crystal, space group, method, remark, top optical phonon [cm⁻¹]
cubic Zn2HfO4, Fd-3m, ML-HSEsol, without LO-TO splitting, 751
orthorhombic Ti6NbSn, Amm2, ML-r2SCAN meta-GGA, without LO-TO splitting, 278
BaRhIn2, Cmcm, ML-r2SCAN meta-GGA, without LO-TO splitting, 161
monoclinic Y3CuSi3, C2/m, ML-r2SCAN meta-GGA, without LO-TO splitting, 369
monoclinic Sr2PbMoO6, P2_1/c, ML-r2SCAN+U, without LO-TO splitting, 745
triclinic BaCa3Tm2Ru2O12, P1, ML-r2SCAN meta-GGA, without LO-TO splitting, 768
Zr4Nb4CuTe2As4S10, Pm, ML-r2SCAN meta-GGA, without LO-TO splitting, 376
triclinic Cr12As2P4O27, P1, ML-r2SCANh, without LO-TO splitting, 1126
monoclinic Mg2HgZn2S5, C2, ML-r2SCAN+rVV10, without LO-TO splitting, 372
trigonal Sc2AgSi2, P3_121, ML-r2SCAN meta-GGA, without LO-TO splitting, 393
triclinic BiO, P1, ML-r2SCAN meta-GGA, without LO-TO splitting, 535
LiFe3(TeO4)2(OH)6, C2, ML-r2SCAN+U, without LO-TO splitting, 3649
triclinic SrAl2GeS6, P1, ML-r2SCAN meta-GGA, without LO-TO splitting, 481
hexagonal Gd3CaSiY7, P6_3, ML-r2SCAN meta-GGA, without LO-TO splitting, 216
monoclinic SiO(SeO3), P2_1/c, ML-r2SCAN+rVV10, without LO-TO splitting, 1091
triclinic Zn7Hg4Te9O2, P-1, ML-r2SCAN+rVV10, without LO-TO splitting, 493